# Neural-network predictions for known or invented materials

Compound & Theory & Remark & Work of separation W_sep [J/m2] \\
\hline
Pd(001) on MnP-type NiSi(011) & ML-r2SCAN+rVV10 & this method failed a lab check & 4.16 \\
Sr(111) on B-ended NbB2(0001) (aluminium diboride structure) & ML-r2SCAN+rVV10 & this method failed a lab check & 2.95 \\
Os(0001) on α-MoB-type MoB(110) & ML-r2SCAN+rVV10 & this method failed a lab check & 4.73 \\
Ta(110) on SrMoO4(112) (scheelite structure) & ML-r2SCAN+rVV10 & this method failed a lab check & 1.90 \\
Rh(001) on SnO(001) (litharge structure) & ML-r2SCAN+rVV10 & this method failed a lab check & 2.54 \\
Pd(001) on wurtzite-type BeO(10−10) & ML-r2SCAN+rVV10 & this method failed a lab check & 0.93 \\
Ta(110) on MoO2(−101) (tugarinovite structure) & ML-r2SCAN+rVV10 & this method failed a lab check & 3.62 \\
Ti(0001) on W-terminated tungsten carbide-type WC(0001) & ML-r2SCAN+rVV10 & this method failed a lab check & 5.27 \\
Sb(0001) on fluorite-type SrF2(111) & ML-r2SCAN+rVV10 & this method failed a lab check & 0.21 \\
Ta(110) on rock salt-type NaF(001) & ML-r2SCAN+rVV10 & this method failed a lab check & 0.45 \\
TiN(001) on PtSi(111) (MnP structure) & ML-r2SCAN+rVV10 & this method failed a lab check & 1.71 \\
Mo(110) on berlinite-type AlPO4(10−12) & ML-r2SCAN+rVV10 & this method failed a lab check & 1.28 \\
Pb(001) on wurtzite-type ZnO(11−20) & ML-r2SCAN+rVV10 & this method failed a lab check & 0.66 \\
Os(0001) on Co-terminated FeSi-type CoSi(111) & ML-r2SCAN+rVV10 & this method failed a lab check & 4.23 \\
Pt(001) on anti-CdI2-type Nb2C(0001) & ML-r2SCAN+rVV10 & this method failed a lab check & 6.16 \\
Re(0001) on Si-terminated A15-type V3Si(111) & ML-r2SCAN+rVV10 & this method failed a lab check & 4.59 \\